{"formula": "rhombohedral RaSr₃Ge₂Pb₂F₁₆", "sg": "R3̄, rhombohedral", "xc": "ML-r2SCAN+U", "estimated bandgap energy [eV]": 4.58}